Neural-network predictions for known or invented materials (not simulated directly)

Calculations on the aluminum vacancy in AgAlGeTe4 (I-4) (at the defect's most favorable μ limit) with ML-r²SCAN+rVV10 with HSE06 band edges (remark: further charges may be stable) yield a formation energy ΔE_f with the Fermi level at the center of the bandgap of 1.35 eV.
With ML-r²SCAN with HSE06 band edges, we obtain for the francium vacancy in FrH2AsO4 (Fdd2) (at the defect's most favorable μ limit) (remark: further charges may be stable) a formation energy ΔE_f with the Fermi level at the center of the bandgap of 1.03 eV.
Calculations on a substitutional vanadium impurity at the zirconium site in polar orthorhombic ZrO2 with an ML model of the study of a defect (r²SCAN, against HSE06's band edges) (remark: further charges may be stable) yield a defect formation energy at mid-gap under the most favorable growth conditions of 1.05 eV.
With an ML model of the study of a defect (r²SCAN, against HSE06's band edges), we obtain for cobalt at an interstitial site in Ba2Y2O5 (C2/m) (remark: further charges may be stable) a defect formation energy at mid-gap under the most favorable growth conditions of 2.01 eV.